ML-DFT (r2SCAN) gives melt-quenched amorphous Si0.9Al0.1O0.62N0.89 (remark: a learned potential made the glass) a static relative permittivity ε_r of 7.1.
ML-DFT (r2SCAN) gives melt-quenched amorphous Ge14Te72S14 (at.%) (remark: a learned potential made the glass) a static relative permittivity ε_r of 27.
ML-DFT (r2SCAN) gives melt-quenched amorphous SiO2–WO3–B2O3 (76.3 mol% SiO2, 20.6 mol% WO3, 3.1 mol% B2O3) (remark: a learned potential made the glass) a static relative permittivity ε_r of 4.8.
ML-DFT (r2SCAN) gives melt-quenched amorphous Al2O3–SiO2–TiO2 (32.5 mol% Al2O3, 45 mol% SiO2, 22.5 mol% TiO2) (remark: a learned potential made the glass) a static relative permittivity ε_r of 8.
ML-DFT (r2SCAN) predicts that amorphous Mo72W18Al7P3 oxide (remark: a learned potential made the glass) has a static relative permittivity ε_r of 11.
ML-DFT (r2SCAN) gives melt-quenched amorphous HfO2–SrO (63 mol% HfO2, 37 mol% SrO) (remark: a learned potential made the glass) a static relative permittivity ε_r of 16.
ML-DFT (r2SCAN) predicts that amorphous Si16S84 (remark: a learned potential made the glass) has a static relative permittivity ε_r of 4.5.
ML-DFT (r2SCAN) gives melt-quenched amorphous Al0.59Y0.28Si0.13O0.92N0.43 (remark: a learned potential made the glass) a static relative permittivity ε_r of 12.
ML-DFT (r2SCAN) gives amorphous Nb72Hf18Si10 oxide (remark: a learned potential made the glass) a static relative permittivity ε_r of 19.
ML-DFT (r2SCAN) gives melt-quenched amorphous Ta2O5–ZrO2–GeO2 (37.9 mol% Ta2O5, 55.2 mol% ZrO2, 6.9 mol% GeO2) (remark: a learned potential made the glass) a static relative permittivity ε_r of 20.
ML-DFT (r2SCAN) gives amorphous Hf59Ta33Zr8 oxide (remark: a learned potential made the glass) a static relative permittivity ε_r of 19.
ML-DFT (r2SCAN) predicts that melt-quenched amorphous Ta2O5–TiO2–SiO2 (62.6 mol% Ta2O5, 26 mol% TiO2, 11.4 mol% SiO2) (remark: a learned potential made the glass) has a static relative permittivity ε_r of 18.
ML-DFT (r2SCAN) predicts that amorphous Al76Ti17Nb7 oxide (remark: a learned potential made the glass) has a static relative permittivity ε_r of 12.
ML-DFT (r2SCAN) predicts that amorphous Si94Ni6 oxynitride with 39% N (remark: a learned potential made the glass) has a static relative permittivity ε_r of 5.9.
ML-DFT (r2SCAN) predicts that amorphous Zn42Co38Ag20 oxide (remark: a learned potential made the glass) has a static relative permittivity ε_r of 14.
ML-DFT (r2SCAN) predicts that amorphous In78Ge15Pb7 oxide (remark: a learned potential made the glass) has a static relative permittivity ε_r of 16.
ML-DFT (r2SCAN) predicts that amorphous Bi79B21 oxide (remark: a learned potential made the glass) has a static relative permittivity ε_r of 24.
ML-DFT (r2SCAN) predicts that melt-quenched amorphous Al0.56Hf0.4B0.04O0.98N0.48 (remark: a learned potential made the glass) has a static relative permittivity ε_r of 14.
ML-DFT (r2SCAN) gives amorphous Sb19In5Te57S19 (remark: a learned potential made the glass) a static relative permittivity ε_r of 36.
ML-DFT (r2SCAN) predicts that melt-quenched amorphous MgO–HfO2–SiO2 (49 mol% MgO, 31 mol% HfO2, 20 mol% SiO2) (remark: a learned potential made the glass) has a static relative permittivity ε_r of 12.
ML-DFT (r2SCAN) predicts that amorphous Si70Mg24Zn6 oxide (remark: a learned potential made the glass) has a static relative permittivity ε_r of 5.6.
ML-DFT (r2SCAN) predicts that melt-quenched amorphous Ta2O5–GeO2 (46 mol% Ta2O5, 54 mol% GeO2) (remark: a learned potential made the glass) has a static relative permittivity ε_r of 13.
ML-DFT (r2SCAN) gives amorphous In54Bi27Zr19 oxide (remark: a learned potential made the glass) a static relative permittivity ε_r of 21.
ML-DFT (r2SCAN) predicts that melt-quenched amorphous Hf34Si16B50 (at.%, 2.970 g/cc) (remark: a learned potential made the glass) has a static relative permittivity ε_r of 18.
ML-DFT (r2SCAN) gives melt-quenched amorphous SiO2-ZrO2 (molar ratio 80:20) (remark: a learned potential made the glass) a static relative permittivity ε_r of 5.5.
ML-DFT (r2SCAN) predicts that amorphous Si59H18C18N5 at 2.295 g/cm³ (remark: a learned potential made the glass) has a static relative permittivity ε_r of 13.
ML-DFT (r2SCAN) predicts that melt-quenched amorphous HfO2–MgO–SiO2 (45 mol% HfO2, 44 mol% MgO, 11 mol% SiO2) (remark: a learned potential made the glass) has a static relative permittivity ε_r of 14.
ML-DFT (r2SCAN) predicts that melt-quenched amorphous La0.84Bi0.16O0.35N0.77 (remark: a learned potential made the glass) has a static relative permittivity ε_r of 28.
ML-DFT (r2SCAN) gives melt-quenched amorphous TiO2-GeO2 (molar ratio 76:24) (remark: a learned potential made the glass) a static relative permittivity ε_r of 21.
ML-DFT (r2SCAN) gives amorphous In56Ge26W10Sn8 oxide (remark: a learned potential made the glass) a static relative permittivity ε_r of 14.
ML-DFT (r2SCAN) predicts that melt-quenched amorphous Al2O3–MgO–HfO2 (63.9 mol% Al2O3, 26.2 mol% MgO, 9.8 mol% HfO2) (remark: a learned potential made the glass) has a static relative permittivity ε_r of 9.
ML-DFT (r2SCAN) predicts that amorphous Si63Al26Zr11 oxide (remark: a learned potential made the glass) has a static relative permittivity ε_r of 5.6.